Estimated by a model fitted to DFT

1. cubic CdTe, pair made of a Mg dopant on a Cd site and a Li dopant on a Cd site (Mg(Cd)–Li(Cd)): ML-predicted HSE06 association energy (positive = bound) for EF at midgap 0.01 eV
2. diamond cubic Si (Fd-3m), Pd on Si's site next to interstitial N: ML-predicted HSE06 (remark: shallow levels aren't counted) (+1/0) charge transition level above the VBM 0.38 eV
3. hcp Ti (P6_3/mmc), diffusion of the Br(Ti)-Va(Ti) complex: ML-r2SCAN migration barrier 1.01 eV
4. monoclinic HfO2, pair made of a Mn interstitial and a F interstitial (Mn(i)–F(i)): ML-predicted HSE06 association energy (positive = bound) for (F(i)-Mn(i))^-1 formed from F(i)^-1 + Mn(i)^0 0.29 eV